Estimates, from a fitted model

Keep in mind that the ML-estimated work function Φ of Cs0.99I0.01 is 1.9 electronvolts. Keep in mind that the ML-estimated work function Φ of Ce<sub>14</sub>Sn<sub>19</sub> is 3.3 electronvolts. Keep in mind that the ML-estimated work function Φ of Ba<sub>4</sub>Mn<sub>3</sub>O<sub>10</sub> is 4.0 electronvolts.